Machine-learning estimates, not calculations

Formula	Space group	Case	Theory	Remark	(+2/+3) CTL above the VBM [eV]
InGaZnO$_4$ (IGZO)	P2/m, no. 10	Nb substitutional on Zn adjacent to a Sn substitutional on In, ordered alloy phase	ML-estimated DFT-HSE06	shallow levels aren't counted	2.31